Estimates, from a fitted model

Typical value at room temperature, ML-estimated Young's modulus of Ta0.33Zr0.67B2 (#191): 598 GPa
Typical value at room temperature, ML-estimated enthalpy of formation of Ni2VRbO5: -1.85 eV/atom